Rough figures, taken from calculations and perturbed at random

Formula & Symmetry & Case & Method & Remark & Result \\
\hline
AlN & - & complex of a Hf-on-Al substitution and a Be-on-Al substitution & approximate HSE06 & at or just beyond a band edge in HSE06 & (-/2-) CTL above the VBM 5.87 eV \\
MgO & Fm-3m & Li on Mg's site next to Sc on Mg's site & approximate HSE06 & - & binding energy (Fermi level at the valence band maximum, energy released on pairing) 0.19 eV \\
β-Ga2O3 & - & complex of a Zr-on-Ga substitution and a S-on-O substitution & approximate HSE06 & - & binding energy ((S_O–Zr_Ga) (q = +1) from S_O (q = 0) + Zr_Ga (q = +1), energy released on pairing) -0.65 eV \\
cubic BAs & F-43m & As on B's site next to Si on B's site & approximate HSE06 & - & (2+/+) CTL above the VBM 0.72 eV \\
orthorhombic HfO2 & Pca2_1 & complex of a Ta-on-Hf substitution and a Sr-on-Hf substitution & approximate HSE06 & some electrons of Sr_Hf–Ta_Hf(-4) may be the host's own & (2-/4-) CTL below the CBM 0.64 eV \\
HfSiO4 & I41/amd & Si on Hf's site next to Y on Hf's site & approximate HSE06 & the host may rearrange around Si_Hf–Y_Hf(+1) & (+/0) CTL above the VBM 0.65 eV \\
anatase (TiO2) & - & complex of a vacant O site and a Mg-on-Ti substitution & approximate HSE06 & - & binding energy (Fermi level at the conduction band minimum, energy released on pairing) -0.01 eV \\
α-Al2O3 & R-3c & Cl on O's site next to Ga on Al's site & approximate HSE06 & - & binding energy ((Cl_O–Ga_Al) (q = +2) from Cl_O (q = +1) + Ga_Al (q = +1), energy released on pairing) 0.23 eV \\
cubic diamond (C) & - & complex of substitutional O and substitutional Be & approximate HSE06 & - & (+/0) CTL above the VBM 0.72 eV \\
Si & - & complex of a vacancy and substitutional Zn & approximate HSE06 & - & binding energy (Fermi level at the valence band maximum, energy released on pairing) 2.17 eV \\
BN & P63/mmc & Br migration by the interstitial mechanism, hexagonal, charge -1 & approximate r²SCAN & - & barrier to migration along the (0 0 1) plane 0.04 eV \\
quartz (SiO2) & P3_221 & complex of a vacant O site and a S-on-O substitution & approximate HSE06 & - & (0/-) CTL above the VBM 7.4 eV \\
monoclinic ZrO2 & - & complex of a Ta-on-Zr substitution and a Cl-on-O substitution & approximate HSE06 & - & (+/0) CTL above the VBM 4.48 eV \\
wurtzite BeO & P63mc & Li on Be's site next to a vacancy of O & approximate HSE06 & - & (+/0) CTL above the VBM 4.62 eV \\
rhombohedral perovskite LaAlO3 & - & complex of a vacant Al site and a Si-on-Al substitution & approximate HSE06 & the host may rearrange around Si_Al–v_Al(+2); the host may rearrange around Si_Al–v_Al(+1) & (2+/+) CTL above the VBM 0.44 eV \\
CuAu-I ordered InGaAs2 & - & complex of a S-on-As substitution and a Be-on-Ga substitution, alloy in an ordered configuration & approximate HSE06 & - & binding energy ((Be_Ga–S_As) (q = 0) from Be_Ga (q = -1) + S_As (q = +1), energy released on pairing) 0.11 eV \\
monoclinic HfZrO4 & Pc & Ta-on-Hf substitution, alloy in an ordered configuration & approximate HSE06 & - & (+/0) CTL above the VBM 4.81 eV \\
orthorhombic Si2N2O & - & interstitial Ti diffusion, doubly positive, unpaired electrons: 2 & approximate HSE06 & - & ΔEm ([0 0 1] direction) 0.61 eV \\
InP & - & interstitial Pd diffusion, net charge 0 & approximate r²SCAN & - & migration barrier for 3D diffusion 0.53 eV \\
Sc2O3 & Ia-3 & W migration by the interstitial mechanism, bixbyite, charge +6 & approximate HSE06 & r2SCAN's barrier changed by -1.05 eV from the smaller supercell to the larger, so it may not be converged in the cell's size; In r2SCAN a form with the displaced host atom further from the guest, or the host further rearranged, lies up to 1.3 eV below the lowest compact form & migration barrier for 3D diffusion 2.66 eV \\
Ir & - & diffusion of the Cr_Ir-Va_Ir complex & approximate r²SCAN & - & migration barrier for 3D diffusion 2.62 eV \\
4H-SiC & P63mc & Ti on Si's site next to a vacancy of C & approximate HSE06 & - & binding energy ((Ti_Si–Va_C) (q = +2) from Ti_Si (q = 0) + Va_C (q = +2), energy released on pairing) 0.39 eV \\
GaN & - & complex of a Mg-on-Ga substitution and an Al-on-Ga substitution & approximate HSE06 & - & binding energy ((Al_Ga–Mg_Ga) (q = -1) from Al_Ga (q = 0) + Mg_Ga (q = -1), energy released on pairing) -0.02 eV \\
Ge & - & complex of substitutional C and substitutional C & approximate HSE06 & - & binding energy ((C_Ge–C_Ge) (q = -3) from C_Ge (q = 0) + C_Ge (q = 0) + 3 e⁻, energy released on pairing) -0.57 eV \\
monoclinic InGaZnO4 & P2/m & complex of a vacant Ga site and an Al-on-Ga substitution, alloy in an ordered configuration & approximate HSE06 & Al_Ga–v_Ga can rearrange into a lower defect & (2-/3-) CTL above the VBM 1.23 eV \\
GaP & - & interstitial He diffusion, net charge 0 & approximate HSE06 & - & migration barrier for 3D diffusion 0.9 eV \\
rutile GeO2 & - & interstitial Sn diffusion, doubly positive & approximate HSE06 & r2SCAN's barrier changed by -0.31 eV from the smaller supercell to the larger, so it may not be converged in the cell's size; In r2SCAN, at the highest saddle, a mostly filled level lies 0.25 eV above the host's conduction edge, so with that method's gap the defect may not hold this charge there & barrier to migration along the (0 0 1) plane 3.7 eV \\
beta-Si3N4 & - & complex of a Ti-on-Si substitution and a Mg-on-Si substitution & approximate HSE06 & - & binding energy (neutral defects, energy released on pairing) 0.93 eV \\
2H-WSe2 & P63/mmc & N on Se's site next to Ta on W's site & approximate HSE06 & - & (0/-) CTL above the VBM 0.76 eV \\
cubic Y2O3 & - & Hf-on-Y substitution & approximate HSE06 & - & (+/0) CTL above the VBM 5.88 eV \\
rutile SnO2 & - & interstitial vanadium diffusion, net charge +4, unpaired electrons: 1 & approximate r²SCAN & - & ΔEm ([0 0 1] direction) 0.62 eV \\
AlAs & - & complex of H in an interstitial position and a Te-on-As substitution & approximate HSE06 & - & binding energy ((Te_As–H_i) (q = 0) from Te_As (q = +1) + H_i (q = -1), energy released on pairing) 0.92 eV \\